Predictions of a model fitted to DFT for possibly hypothetical materials (not first-principles results).

(Ge,Sm)Ox-inserted amorphous SiO2/HfO2 at a cation dose of 10.9×10¹⁴ cm⁻² (50% Ge, 50% Sm) by ML-DFT (r2SCAN) (remark: a learned potential made the glass; this method failed a lab check; the HfO2 is largely crystalline) => threshold shift -0.26 V
amorphous SiO2/HfO2 with a mixed-oxide dipole layer (50% Na, 50% Sr) by ML-DFT (r2SCAN) (remark: a learned potential made the glass; this method failed a lab check; the HfO2 is largely crystalline) => threshold shift -1.42 V
amorphous SiO2/HfO2 with an oxide layer of 75% Sc and 25% Sm by ML-DFT (r2SCAN) (remark: a learned potential made the glass; this method failed a lab check; the HfO2 is largely crystalline) => threshold shift -0.22 V
amorphous SiO2/HfO2 with an oxide layer of 50% Gd and 50% Sm by ML-DFT (r2SCAN) (remark: a learned potential made the glass; this method failed a lab check; the HfO2 is largely crystalline) => threshold shift -0.48 V
amorphous SiO2/HfO2 with a mixed-oxide dipole layer (75% V, 25% P) by ML-DFT (r2SCAN) (remark: a learned potential made the glass; this method failed a lab check; the HfO2 is largely crystalline) => threshold shift -0.30 V
amorphous SiO2/HfO2 with a mixed-oxide dipole layer (75% Y, 25% Hg) by ML-DFT (r2SCAN) (remark: a learned potential made the glass; this method failed a lab check; the HfO2 is largely crystalline) => threshold shift -0.67 V
(Ag,Sr)Ox-inserted amorphous SiO2/HfO2 at a cation dose of 10.9×10¹⁴ cm⁻² (50% Ag, 50% Sr) by ML-DFT (r2SCAN) (remark: a learned potential made the glass; this method failed a lab check; the HfO2 is largely crystalline) => threshold shift -1.17 V
amorphous SiO2/HfO2 with a mixed-oxide dipole layer (50% B, 50% Ti) by ML-DFT (r2SCAN) (remark: a learned potential made the glass; this method failed a lab check; the HfO2 is largely crystalline) => threshold shift -0.11 V
amorphous SiO2/HfO2 with an oxide layer of 75% Ga and 25% Ce by ML-DFT (r2SCAN) (remark: a learned potential made the glass; this method failed a lab check; the HfO2 is largely crystalline) => threshold shift -0.11 V
amorphous SiO2/HfO2 with a mixed-oxide dipole layer (75% Li, 25% Zr) by ML-DFT (r2SCAN) (remark: a learned potential made the glass; this method failed a lab check; the HfO2 is largely crystalline) => threshold shift -0.74 V
amorphous SiO2/HfO2 stack with a layer of indium oxide by ML-DFT (r2SCAN) (remark: a learned potential made the glass; this method failed a lab check; the HfO2 is largely crystalline) => threshold shift -0.17 V
amorphous SiO2/HfO2 with an oxide layer of 75% Ga and 25% Ag by ML-DFT (r2SCAN) (remark: a learned potential made the glass; this method failed a lab check; the HfO2 is largely crystalline) => threshold shift -0.33 V
amorphous SiO2/HfO2 with a mixed-oxide dipole layer (75% La, 25% Tl) by ML-DFT (r2SCAN) (remark: a learned potential made the glass; this method failed a lab check; the HfO2 is largely crystalline) => threshold shift -0.79 V
amorphous SiO2/HfO2 with an oxide layer of 50% Lu and 50% Nb by ML-DFT (r2SCAN) (remark: a learned potential made the glass; this method failed a lab check; the HfO2 is largely crystalline) => threshold shift -0.07 V
amorphous SiO2/HfO2 with a mixed-oxide dipole layer (50% Tm, 50% Y) by ML-DFT (r2SCAN) (remark: a learned potential made the glass; this method failed a lab check; the HfO2 is largely crystalline) => threshold shift -0.32 V
amorphous SiO2/HfO2 with a mixed-oxide dipole layer (75% Eu, 25% Ba) by ML-DFT (r2SCAN) (remark: a learned potential made the glass; this method failed a lab check; the HfO2 is largely crystalline) => threshold shift -0.71 V
amorphous SiO2/HfO2 with an oxide layer of 75% Ti and 25% Lu by ML-DFT (r2SCAN) (remark: a learned potential made the glass; this method failed a lab check; the HfO2 is largely crystalline) => threshold shift -0.06 V
amorphous SiO2/HfO2 with a mixed-oxide dipole layer (50% Zn, 50% Yb) by ML-DFT (r2SCAN) (remark: a learned potential made the glass; this method failed a lab check; the HfO2 is largely crystalline) => threshold shift -0.28 V
amorphous SiO2/HfO2 with a mixed-oxide dipole layer (75% Sm, 25% Pr) by ML-DFT (r2SCAN) (remark: a learned potential made the glass; this method failed a lab check; the HfO2 is largely crystalline) => threshold shift -0.53 V
amorphous SiO2/HfO2 with an oxide layer of 50% Pr and 50% Nb by ML-DFT (r2SCAN) (remark: a learned potential made the glass; this method failed a lab check; the HfO2 is largely crystalline) => threshold shift -0.34 V
amorphous SiO2/HfO2 with an oxide layer of 75% La and 25% Hg by ML-DFT (r2SCAN) (remark: a learned potential made the glass; this method failed a lab check; the HfO2 is largely crystalline) => threshold shift -0.78 V
amorphous SiO2/HfO2 with a mixed-oxide dipole layer (75% Y, 25% Mg) by ML-DFT (r2SCAN) (remark: a learned potential made the glass; this method failed a lab check; the HfO2 is largely crystalline) => threshold shift -0.39 V
amorphous SiO2/HfO2 with a mixed-oxide dipole layer (75% Sc, 25% Sr) by ML-DFT (r2SCAN) (remark: a learned potential made the glass; this method failed a lab check; the HfO2 is largely crystalline) => threshold shift -0.45 V
amorphous SiO2/HfO2 with a mixed-oxide dipole layer (50% In, 50% Sn) by ML-DFT (r2SCAN) (remark: a learned potential made the glass; this method failed a lab check; the HfO2 is largely crystalline) => threshold shift -0.08 V